A fitted model's guesses for real and hypothetical materials (not simulated directly):

compound & symmetry & case & method & remark & result \\
\hline
Zr5IrPb3 & P63/mcm & (10-10) surface & an ML model of the study of adsorption in HSE06+D4 (starting from r2SCAN's structures) & - & adsorption energy of F by HSE06+D4 -2.57 eV \\
4H-SiC with an amorphous Y0.5Ta0.5O1.93N0.21 overlayer & - & - & ML-r2SCAN with hybrid band edges & a learned potential made the glass; this method failed a lab check & electron barrier 0.09 eV \\
Ca3BiN(100) (Pm-3m) with a Ti2AlN(0001) (P6_3/mmc) overlayer, fit 3 & - & - & ML-r2SCAN+rVV10 with HSE06 band edges & this method failed a lab check & electron barrier 0.59 eV \\
RhBi/BeTe(001) & - & - & ML-DFT (r2SCAN) & - & interface energy 0.56 J/m² \\
melt-quenched amorphous Ga–As–Te–Se–S (12 at.% Ga, 31 at.% As, 21 at.% Te, 18 at.% Se and 18 at.% S) & - & - & ML-r2SCAN+D3 & a learned potential made the glass & estimated gap without tail states 1.35 eV \\
C18H42O2OsP2 & P-1, No. 2 & - & ML-r2SCAN and r2SCAN+rVV10 & - & electronic permittivity 2.69 \\
junction between In0.0625Al0.9375As0.5P0.5 and Al0.875Ga0.125As0.8125P0.1875, (001) orientation, at the in-plane lattice constant of GaAs & - & - & ML-HSE06 with spin–orbit coupling & this method failed a lab check & electron barrier from the first layer into the second 0.15 eV \\
melt-quenched amorphous As–Sb–S (16 at.% As, 14 at.% Sb and 70 at.% S) & - & - & an ML model of a learned potential & - & density 3.16 g/cm³ \\
melt-quenched amorphous Ge–Te–S (20 at.% Ge, 34 at.% Te and 46 at.% S) & - & - & an ML model of a learned potential & - & density 3.80 g/cm³ \\
NbN(100) (Fm-3m) on top of BaZnOS(010) (Cmcm) & - & - & ML-r2SCAN+rVV10 & this method failed a lab check & work of separation 0.72 J/m² \\
Mo(110)–WSSe monolayer (Se side down) interface & - & - & ML-r2SCAN+rVV10 & - & unrelaxed work of separation 1.35 J/m² \\
Zr2Al3(113) surface & Fdd2, No. 43 & - & ML-DFT (r2SCAN) & - & work function 4.09 eV \\
Li2O(110) covered by Y(0001) & - & - & ML-r2SCAN+rVV10 with HSE06 band edges & - & electron barrier 2.22 eV \\
Hf3VN2(130) surface & Cmcm, No. 63 & - & ML-DFT (r2SCAN) & - & work function 3.73 eV \\
PtZn on CdS(10-10) & - & - & ML-DFT (r2SCAN) & - & interface energy 0.97 J/m² \\
cesium superoxide & C2/c, No. 15 & Te_O center & ML-hybrid DFT (HSE06) & further charges may be stable & transition level above valence band (+1/0) 0.85 eV \\
melt-quenched amorphous GaAlZnOx (Ga:Al:Zn = 63:27:10) & - & - & ML-r2SCAN+rVV10 & a learned potential made the glass & formation energy -2.29 eV/atom \\
Li2NiSnO4 & P21212 & - & ML-DFT (r2SCAN) & - & hole mass 4.0 m_e \\
amorphous La46Ti34Ba20 oxide & - & - & ML-r2SCAN+rVV10 & a learned potential made the glass & formation energy -3.54 eV/atom \\
ZrNbRu4InSn & P4/mmm, No. 123 & - & ML-r2SCAN+rVV10 & - & bulk modulus 222 GPa \\
Y16Al15PtO48 & P-1 & (010) surface & ML-DFT (r2SCAN) & - & surface energy 1.73 J/m2 \\
ErSiS(0001) surface & R-3m, No. 166 & - & ML-DFT (r2SCAN) & 4f levels left out & ionization energy 5.48 eV \\
cesium tetraperoxotungstate & P2_1/c, No. 14 & V_Cs center, in the growth limit that most favours this defect & ML-r2SCAN with HSE06 band edges & further charges may be stable & formation energy with Fermi level in mid gap 0.49 eV \\
crystalline Y/amorphous ZrO2 gate stack & - & - & ML-DFT (r2SCAN) & a learned potential made the glass; this method failed a lab check & effective work function 3.51 eV \\
Ba3Ti7CuN6O20 & Pmmn, No. 59 & - & ML-r2SCAN+U & - & formation energy -2.48 eV/atom \\
NaLiZn2As2 & I-42d & - & ML-DFT (r2SCAN) & - & electronic permittivity 10.4 \\
Mg6Zn2Sb3AsN12 & P21/m & - & ML-r2SCAN and r2SCAN+rVV10 & - & electronic permittivity 5.60 \\
Sc5Pb3/AlSb(001) & - & - & ML-DFT (r2SCAN) & - & interface energy -0.12 J/m² \\
SrCd2GeS4 & P3_1, No. 144 & - & ML-DD-r2SCANH with spin-orbit coupling & - & estimated band gap 2.44 eV \\
Mg2LaAlB8 & P6/mmm & - & ML-DFT (PBEsol) & - & phonon-limited resistivity at 300 K 11.7 μΩ cm \\
Cu6Ge3P6Pd4Rh8 & P-4m2, No. 115 & - & ML-DFT (r2SCAN) & - & formation energy -0.45 eV/atom \\
LuRhAs & P-62m & - & ML-DFT (r2SCAN) & - & formation energy -1.21 eV/atom \\